Formula  Space group  Method  Maximum ρλ over the transport axes [×10⁻¹⁶ Ω m²]
Mo5TiAs2  I4/mcm  ML-r2SCAN meta-GGA  14.9